Estimates for ideal, clean interfaces

tetragonal ZrSiSe(001)/monoclinic Sb₂AsS₂(20-1) stack
functional: ML-r2SCAN+rVV10
remark: this method failed a lab check: work of separation
work of separation: 0.34 J/m²

orthorhombic NiGe(101)/trigonal Nd₂O₂Se(0001) stack
functional: ML-r2SCAN+rVV10
remark: this method failed a lab check: work of separation
work of separation: 1.27 J/m²

body-centered cubic Li(100)/hexagonal Re(0001) stack
functional: ML-r2SCAN+rVV10
work of separation: 2.44 J/m²

RuO₂(110) with a La(001) overlayer
functional: ML-r2SCAN+rVV10
remark: this method has passed no lab check, and failed one on pairs that react
work of separation: 4.85 J/m²

cubic Ca(110)/tetragonal CuAlSe₂(101) stack
functional: ML-r2SCAN+rVV10
remark: this method failed a lab check: work of separation
work of separation: 1.64 J/m²

Pm-3m PrCd(110) on Cmcm AgCuS(110)
functional: ML-r2SCAN+rVV10
remark: this method failed a lab check: work of separation
work of separation: 2.28 J/m²

Fm-3m NdTe(100) on Fm-3m Au(111)
functional: ML-r2SCAN+rVV10
work of separation: 1.63 J/m²

Immm RbO(011) on Fm-3m K2Se(111)
functional: ML-r2SCAN+rVV10
work of separation: 0.4 J/m²

orthorhombic Pd₇Se₄(010)/t-ZrO₂(100) stack
functional: ML-r2SCAN+rVV10
remark: this method failed a lab check: work of separation
work of separation: 1.32 J/m²

anti-ThCr2Si2-type Gd₂BiO₂(101)/orthorhombic Ni₂Si(100) stack
functional: ML-r2SCAN+rVV10
work of separation: 1.93 J/m²

Ibam Ti6Ge5(010) on R-3m NaTmS2(10-14)
functional: ML-r2SCAN+rVV10
remark: this method failed a lab check: work of separation
work of separation: 1.08 J/m²

B2 LiTl(100)/hexagonal MoSe₂(0001) stack
functional: ML-r2SCAN+rVV10
remark: this method failed a lab check: work of separation
work of separation: 0.92 J/m²